Estimates for ideal, clean interfaces

crystal, theory, W_sep [J m-2]
bcc V(100) grown on cubic YbHg(110), ML-r²SCAN+rVV10, 2.48
monoclinic Ga4GeO8(20-1) grown on orthorhombic OsP2(010), ML-r²SCAN+rVV10, 1.06
tetragonal TiAl(001) grown on tetragonal Ir3Si(101), ML-r²SCAN+rVV10, 6.04
zinc-blende ZnTe(111)B grown on orthorhombic CsS(010), ML-r²SCAN+rVV10, 0.38
P6/mmm HfB2(0001) on Im-3m K(100), ML-r²SCAN+rVV10, 1.19
trigonal SnSe2(0001) grown on orthorhombic BaCO3(100), ML-r²SCAN+rVV10, 0.25
α-Ga(001) grown on orthorhombic Ti3B4(001), ML-r²SCAN+rVV10, 2.92
Pnnm CuSe2(001) on I4/mmm HfH2(112), ML-r²SCAN+rVV10, 2.53